Within ML-r2SCAN+U and HSE06, Fr5 O6 Re1 (C2/m, No. 12) is found to have a static relative permittivity of 19.
Rh(111) on N-ended TaN(0001) (tungsten carbide structure) was studied in ML-r2SCAN+rVV10 (remark: this method failed a lab check), where its interface separation energy equals 3.4 J m-2.
Within ML-r2SCANh, O8 Se2 Sr1 Zn1 (R-3, No. 148) is found to have an estimated bandgap energy of 5.0 eV.
amorphous Si56Ti44 oxide was studied in ML-HSE06 hybrid DFT (remark: a learned potential made the glass), where its estimated band gap including tail states equals 4.6 eV.
Cl2 I1 Sc1 (C2/m, No. 12) was studied in ML-r2SCAN+U+rVV10, where its hole effective mass m_p* equals 1.4 m₀.
Within ML-r2SCAN meta-GGA, the Co1 Ge1 Zr1(001) surface (P4/nmm, No. 129) is found to have a surface energy γ of 1.6 J m-2.
Ge28S72 glass was studied in ML-r2SCAN+D3 (remark: a learned potential made the glass), where its estimated band gap excluding tail states equals 2.4 eV.
the P-3m1 MgCl2(0001)/Im-3m Na(111) interface, lattice match 4 was studied in ML-r2SCAN+rVV10 (remark: this method failed a lab check), where its work of separation per unit area equals 0.2 J m-2.